Values estimated by a neural network for real and hypothetical materials (not first-principles results):

| Formula | Space group | Method | Result |
|---|---|---|---|
| ordered SrAl0.5Ga0.5GeF | #129 | ML-DFT-r2SCAN | vibrational Helmholtz free energy at 200 K 11 meV/atom |
| MgNi4Sc3 | #166 | ML-DFT-r2SCAN | ε″ (interband, 3 eV) 11 |
| O4RhTa | #33 | ML-HSEsol | predicted direct gap Eg^dir 2.8 eV |
| Mn6Ni2P2SbZr5 | #8 | ML-DFT-r2SCAN | reflectance at a wavelength of 650 nm 54 % |
| S2CuGe2 | C2/m | ML-DFT-r2SCAN | worst-axis ρ0λ 153 ×10⁻¹⁶ Ω m² |
| C3TaV2 | #187 | ML-r2SCAN+rVV10 | absolute spin polarisation at the Fermi level 3 % |
| C10H11NO2S | #8 | ML-DFT-r2SCAN | highest electromechanical coupling constant K² (thickness mode) 2.0 % |
| As2CaZn5 | #221 | ML-DFT-r2SCAN | real dielectric function ε1(633 nm) 2 |
| film of PdCoO2(01-12) (R-3m) on KH(110) (Fm-3m) | - | ML-r2SCAN+rVV10 | shortest nearest-neighbor distance across the interface 1.6 Å |
| In6Pt2Sn | #71 | ML-DFT-r2SCAN | localized surface plasmon resonance quality factor −ε1/ε2 at 633 nm 0.5 |
| Mg2Co2Ru | Immm | ML-DFT-r2SCAN | K/G 2.3 |
| C12H15Cl3 | #2 | ML-DFT-HSE06 | normal-incidence reflectance below the band gap 0.063 |